Estimated by a model fitted to DFT

Compound, Space group, Case, Theory, Remark, Result
zinc-blende SiGe, F-43m, "C on Si's site next to interstitial Li, an ordered alloy", ML-estimated DFT-HSE06, -, "binding energy of the complex (energy cost of separating the pair) for n-type limit, EF = Ec -0.06 eV"
wurtzite BeO, -, "diffusion of interstitial As, singly positive", ML-estimated DFT-HSE06, -, migration barrier 1.27 eV
Si3N4, P63/m, "Se migration by the vacancy mechanism, β-phase, on N's site, paired with a vacancy of N, charge +2", estimated DFT-HSE06, -, migration barrier 5.06 eV
monoclinic HfO2, -, "migration of the N_O–V_O pair, singly negative", estimated DFT-r2SCAN, -, migration barrier 2.98 eV
bixbyite In2O3, Ia-3, Cl at the O position neighboring vanadium in an interstitial position, ML-estimated DFT-HSE06, shallow levels aren't counted, (3+/2+) CTL above the VBM 1.97 eV
4H-SiC, -, Ba at the Si position neighboring O at the C position, ML-predicted DFT-HSE06, shallow levels aren't counted, (2+/+) CTL above the VBM 0.45 eV
C, Fd-3m, Mo at a substitutional site neighboring Ni in an interstitial position, ML-predicted DFT-HSE06, -, binding energy of the complex (energy cost of separating the pair) for Mo_C[+] + Ni_i[+] ⇌ (Mo_C–Ni_i)[2+] 0.95 eV
diamond-cubic Ge, Fd-3m, "N on Ge's site next to interstitial vanadium (V, which isn't a vacancy)", surrogate DFT-HSE06, -, binding energy of the complex (energy cost of separating the pair) for N_Ge[0] + vanadium_i[+] ⇌ (N_Ge–vanadium_i)[+] 1.72 eV
rutile TiO2, P42/mnm, C at the Ti position neighboring Cr in an interstitial position, ML-estimated DFT-HSE06, shallow levels aren't counted, (3+/2+) CTL above the VBM 1.63 eV
hafnon (HfSiO4), -, Mo at the Si position neighboring Na at the Si position, ML-predicted DFT-HSE06, -, binding energy of the complex (energy cost of separating the pair) for Mo_Si[2+] + Na_Si[+] ⇌ (Mo_Si–Na_Si)[3+] -0.25 eV
zincblende ZnS, F-43m, In at the Zn position neighboring N in an interstitial position, ML-estimated DFT-HSE06, shallow levels aren't counted, (2+/+) CTL above the VBM 0.24 eV
MgO, -, "diffusion of interstitial As, net charge 0", ML-DFT-HSE06, -, migration barrier 0.6 eV
SiO2, P3221, "S migration by the interstitial mechanism, α-quartz, charge +2", surrogate DFT-r2SCAN, -, migration barrier 0.91 eV
cuprite Cu2O, -, "diffusion of interstitial Sn, net charge 0", ML-DFT-HSE06, -, migration barrier 0.58 eV
2H-MoS2, P63/mmc, Cu in an interstitial position neighboring H in an interstitial position, ML-predicted DFT-HSE06, shallow levels aren't counted, (2+/0) CTL above the VBM 0.32 eV
orthorhombic NiSi, -, migration of the Fe_Si–V_Si pair, estimated DFT-r2SCAN, -, migration barrier 1.79 eV
zinc-blende GaAs, F-43m, Be on Ga's site next to Na on Ga's site, ML-estimated DFT-HSE06, -, binding energy of the complex (energy cost of separating the pair) for Be_Ga[-] + Na_Ga[0] ⇌ (Be_Ga–Na_Ga)[-] 0.27 eV
monoclinic Ga2O3, -, Mn at the Ga position neighboring S at the O position, estimated DFT-HSE06, shallow levels aren't counted, (5+/4+) CTL above the VBM 0.55 eV
alpha-Al2O3, R-3c, Ca at the Al position neighboring I at the O position, ML-predicted DFT-HSE06, shallow levels aren't counted, (0/2-) CTL above the VBM 7.69 eV
ZnTe, -, Ti at the Zn position neighboring a Zn monovacancy, ML-estimated DFT-HSE06, -, binding energy of the complex (energy cost of separating the pair) for Ti_Zn[+] + V_Zn[2-] ⇌ (Ti_Zn–V_Zn)[-] 0.73 eV
rutile SnO2, P42/mnm, C in an interstitial position neighboring K in an interstitial position, surrogate DFT-HSE06, -, "binding energy of the complex (energy cost of separating the pair) for p-type limit, EF = Ev -1.1 eV"
antiferrodistortive TiSrO3, -, Ni at the Sr position neighboring Cr in an interstitial position, surrogate DFT-HSE06, -, binding energy of the complex (energy cost of separating the pair) for Ni_Sr[-] + Cr_i[+] ⇌ (Ni_Sr–Cr_i)[0] 0.87 eV
Si, -, Ga at a substitutional site neighboring Ti at a substitutional site, ML-DFT-HSE06, -, "binding energy of the complex (energy cost of separating the pair) for p-type limit, EF = Ev 0.42 eV"
rocksalt TiC, -, migration of the Ca_C–V_C pair, ML-estimated DFT-r2SCAN, -, migration barrier 4.5 eV